| crystal | space group | case | method | remark | result |
|---|---|---|---|---|---|
| Ag3Cu2Ba4Cl3O6 | P-1 | - | ML-r2SCAN+rVV10 | - | electron band mass 4 m0 |
| FeGa2O4 | Cmmm | - | ML-r2SCAN+U | without LO-TO splitting | ω_max(Γ) 678 cm⁻¹ |
| junction between In0.375Al0.0625Ga0.5625As and ZnSe0.1875Te0.8125, pseudomorphic on InP(001) | - | - | ML-HSE06+SOC | this method failed a lab check | valence band offset E_v(first layer) − E_v(second layer) 0.1 eV |
| Be2CdGa2Ag2Se7 | Cm | - | ML-HSE06+D3 | - | estimated VBM–CBM gap 1.7 eV |
| TlPd2Se3 | P-3m1 | - | ML-DD-RSH-CAM with spin-orbit coupling | - | estimated VBM–CBM gap 0.6 eV |
| Os2LiCsO8 | C2/m | - | ML-DFT-r2SCAN | - | ΔH_f -1.4 eV/atom |
| InAgSe2 | I-42d | antisite Se on the In sublattice (Se_{In}) | ML-DFT-HSE06 | further charges may be stable | (0/-1) level relative to the valence band maximum 0.7 eV |
| NbTiS3 | P2_1/m | - | ML-DFT-HSE06 | - | estimated VBM–CBM gap 0.0 eV |
| In0.25Ga0.75As/In0.9375Ga0.0625As0.5625P0.4375 on InP(001) | - | - | ML-HSE06+SOC | this method failed a lab check | valence band offset E_v(first layer) − E_v(second layer) 0.2 eV |
| Hf3Sr11Ba4O27 | P-3 | - | ML-HSE06, on the structure from r2SCAN+rVV10 | - | ε_∞ (HSE06) 3.3 |
| melt-quenched amorphous N53Zr17B16Mo14 (2.639 g/cm3) | - | - | ML-r2SCAN+rVV10 | a learned potential made the glass | Young's modulus E 219 GPa |
| melt-quenched amorphous Si77As23 | - | - | ML-r2SCAN+D3 | a learned potential made the glass | estimated electronic band gap ignoring tail states 1.7 eV |